Estimates from a network trained on simulations (not first-principles results).

ML-r2SCAN+rVV10 with HSE06 band edges predicts that W(100)/monolayer ZrSe3 (remark: this method failed a lab check) has an Ec − EF at the interface of 0.12 eV.
ML-r2SCAN+rVV10 with HSE06 band edges gives monolayer GaTe on Nb(110) (remark: this method failed a lab check) an Ec − EF at the interface of 0.62 eV.
ML-r2SCAN+rVV10 with HSE06 band edges gives monolayer ZrS2 on Ti3C2Cl2 (remark: this method failed a lab check) an Ec − EF at the interface of 0.25 eV.
ML-r2SCAN+rVV10 with HSE06 band edges predicts that Bi(01-12)/monolayer SnS (remark: this method failed a lab check) has an Ec − EF at the interface of 1.01 eV.
ML-r2SCAN+rVV10 with HSE06 band edges predicts that IrO2(110)/monolayer PdS2 (remark: this method failed a lab check) has an Ec − EF at the interface of 1.14 eV.
ML-r2SCAN+rVV10 with HSE06 band edges gives ZrN(100)/monolayer SnSe (remark: this method failed a lab check) an Ec − EF at the interface of 0.18 eV.
ML-r2SCAN+rVV10 with HSE06 band edges predicts that Ir(111)/monolayer ZrS3 (remark: this method failed a lab check) has an Ec − EF at the interface of 0.26 eV.
ML-r2SCAN+rVV10 with HSE06 band edges predicts that Ti3C2Cl2/monolayer HfS2 (remark: this method failed a lab check) has an Ec − EF at the interface of 0.24 eV.
ML-r2SCAN+rVV10 with HSE06 band edges gives Cd(10-10)/monolayer SnSe (remark: this method failed a lab check) an Ec − EF at the interface of 0.65 eV.
ML-r2SCAN+rVV10 with HSE06 band edges gives Td-WTe2/monolayer ZrNCl (remark: this method failed a lab check) an Ec − EF at the interface of 0.21 eV.
ML-r2SCAN+rVV10 with HSE06 band edges gives RuAl(110)/monolayer SnS (remark: this method failed a lab check) an Ec − EF at the interface of 0.93 eV.
ML-r2SCAN+rVV10 with HSE06 band edges gives Fe(100)/monolayer SnSe2 (remark: this method failed a lab check) an Ec − EF at the interface of 0.29 eV.
ML-r2SCAN+rVV10 with HSE06 band edges predicts that Sn(101)/monolayer BiOI (remark: this method failed a lab check) has an Ec − EF at the interface of -0.37 eV.
ML-r2SCAN+rVV10 with HSE06 band edges predicts that CoSi2(110)/monolayer arsenene (remark: this method failed a lab check) has an Ec − EF at the interface of 0.74 eV.
ML-r2SCAN+rVV10 with HSE06 band edges gives Pt(111)/monolayer PdS2 (remark: this method failed a lab check) an Ec − EF at the interface of 0.79 eV.
ML-r2SCAN+rVV10 with HSE06 band edges gives TiN(100)/monolayer WSSe (S side down) (remark: this method failed a lab check) an Ec − EF at the interface of 0.13 eV.